Output of a DFT surrogate for known or invented materials (not calculations).

formula, symmetry, functional, remark, result
amorphous Sb83Sc17 oxynitride with 18% N, -, an ML model of a learned potential, -, specific mass 4.94 g/cm^3
LaPt2In5, Immm, ML-r²SCAN, -, heat of formation -0.67 eV per atom
AlAs0.8125Sb0.1875–Al0.4375Ga0.5625As heterointerface grown on Ge(001), -, ML-HSE06 with spin–orbit coupling, this method failed a lab check, conduction band discontinuity ΔE_c (positive if higher in Al0.4375Ga0.5625As) 0.28 eV
glassy Ga16Si13Se71, -, an ML model of a learned potential, -, specific mass 3.88 g/cm^3
amorphous Si91Ti9 oxynitride with 26% N, -, ML-r²SCAN, a learned potential made the glass, ΔE_f -2.36 eV per atom
glassy Te12Ga12S76, -, ML-HSE, a learned potential made the glass, predicted E_g (without band tails) 1.89 eV
NiTa2K4Te2S6, I-4m2, ML-r2SCAN and r2SCAN+rVV10, -, optical permittivity ε_opt 4.72
MgCu2GeO4, C2/m, ML-r²SCAN, -, hole effective mass m_p* 2.71 mₑ
Ta7Hf9N24, R-3, ML-r²SCAN, -, bulk modulus 249 GPa
V3Ir gate electrode on a-HfSiO4, -, ML-r²SCAN, a learned potential made the glass, unrelaxed work of separation 2.09 J m-2
Rb2Cs3I7, I4/mmm, ML-r²SCAN, -, predicted bandgap 2.14 eV
NiC2N4H2, Pnnm, ML-r²SCAN, -, hole effective mass m_p* 1.87 mₑ
Zn3Sn2P4Te, F222, ML-r2SCAN+rVV10, -, shear modulus 38.9 GPa
FeSm2SiO6, P2_1/c, ML-r2SCAN+U, -, optical permittivity ε_opt 4.35
perovskite ScSmO3, -, "ML-r2SCAN, quasi-harmonic to first order", -, r²SCAN orientation-averaged coefficient of linear thermal expansion at 300 K 7.4 ×10⁻⁶ K⁻¹
ZrMoCSi, P-3m1, ML-r²SCAN, -, predicted bandgap 0.00 eV